Approximate values from a learned model for real and hypothetical materials (not first-principles results)

Formula  Symmetry  Case  Method  Remark  Result
amorphous silicon aluminum tantalum strontium oxide (Si0.59Al0.34Ta0.05Sr0.02O1.835)  -  -  ML-DFT-r2SCAN  a learned potential made the glass  predicted bandgap with tail states 4.34 eV
Sr2Zn2As3  C2/m  Se on As's site, in the growth that favours it most  ML-r2SCAN with HSE06 band edges  further charges may be stable  E_form (E_F at midgap) 1.34 eV
Ag3SnTe3  P21/c, #14  Sn_{Ag}  ML-DFT-HSE06  further charges may be stable  (+1/0) CTL above the VBM 0.78 eV
C3CuSc5Zn  R-3m, #166  -  ML-DFT-r2SCAN  -  average linear thermal expansion coefficient at 300 K 10.2 ×10⁻⁶ K⁻¹
amorphous Sb70La21Al9 oxynitride with 20% N  -  -  an ML model of a learned potential  -  mass density ρ_m 5.23 g cm⁻³
a-Se-As-Ge (36 at.% As and 13 at.% Ge, balance Se)  -  -  an ML model of a learned potential  -  mass density ρ_m 4.21 g cm⁻³
Ga2KLiMo4O16  P-1, #2  -  ML-DFT-r2SCAN  without LO-TO splitting  ω_max(Γ) 995 1/cm
a-Te-Sb-In (34 at.% Sb and 19 at.% In, balance Te)  -  -  ML-r2SCAN+rVV10  a learned potential made the glass  material density 5.97 g cm⁻³
MgO5Ta4  P4/mmm, #123  -  ML-DFT-r2SCAN  -  bulk modulus 256 GPa
Re2SiP2  P-4c2  (112) surface  ML-DFT-r2SCAN  -  surface energy γ 2.09 J/m^2
AgAlAs2Li2  I-42d, #122  -  ML-r2SCAN+rVV10  -  effective hole mass 0.40 mₑ
Au(111) coating on SnO(001) (litharge type)  -  -  ML-r2SCAN+rVV10  this method failed a lab check  work of separation (WoS) 1.11 J/m^2
Li3Ag5Br8  R-3m  -  ML-DFT-HSE06  -  predicted energy gap 2.67 eV
B4HfZr  P6/mmm, #191  -  ML-DFT-r2SCAN  -  electron-phonon resistivity at 300 K 5.7 μΩ·cm
Se3SnZn  P2221, #17  (0 1 0)-oriented surface  ML-r2SCAN+rVV10  -  surface energy γ 0.47 J/m^2
a-Se-Si-Te (29 at.% Si and 17 at.% Te, balance Se)  -  -  ML-r2SCAN+rVV10  a learned potential made the glass  formation energy -0.29 eV atom⁻¹
Na4MgVGeS7  I-4  -  ML-DFT-r2SCAN  -  electron band mass 7.6 mₑ
BaCa2N2  C2/m  -  ML-DFT-r2SCAN  -  heat of formation -0.78 eV atom⁻¹
Ca3Au5Zn6  Pmmn  -  ML-DFT-r2SCAN  -  heat of formation -0.54 eV atom⁻¹
Ba2PrAlO5  I4/mcm  (101) surface  ML-DFT-r2SCAN  -  surface energy γ 0.96 J/m^2
O3TiY  Pnma, #62  -  ML-PBEsol+U  -  electronic contribution to the dielectric constant 5.49
NS2Y6  C2/m, #12  (1 0 -1)-oriented surface  ML-r2SCAN+rVV10  -  surface energy γ 1.08 J/m^2
P4Zr3  Cmmm, #65  -  ML-r2SCAN+rVV10  -  predicted energy gap 0.00 eV
amorphous SiO2/HfO2 with an oxide layer of 50% Gd and 50% Zr, at 3.6×10¹⁴ cations/cm²  -  -  ML-DFT-r2SCAN  a learned potential made the glass; this method failed a lab check; the HfO2 is largely crystalline  threshold voltage shift -0.257 V